Estimates, from a fitted model

For each compound: ML-estimated Debye characteristic temperature [K]; ML-estimated thermal conductivity k [W m⁻¹ K⁻¹]; ML-estimated highest zone-centre phonon frequency [wavenumbers]
Ta1.9Ru0.1 263 29.4 197
EuIn9Rh2 [P6/mmm] 198 21.9 209
SmSCl 259 1.36 306
PtH 262 45.2 739
YZr3Mg9 343 22.1 277
Ca5Ge2Si 331 1.32 280
FeMo2S6 293 13.0 459
Ti0.53W0.47C 696 33.9 724
Ca4Zn3SiP6 391 2.14 449
Y2Ni2In 277 20.6 226
PdBiO 209 14.6 395
TaSe1.56O0.44 193 4.48 519
Ce3Mg22 332 25.4 299
CaO2 556 5.5 897
TcGePb 237 6.9 247
AlMnRh 402 16.1 338